Surrogate-model predictions

Within ML-predicted r2SCAN+rVV10, P63/mmc Nb2AlC(10-10) on Fm-3m Al(100) is found to have a work of separation of 2.36 J/m².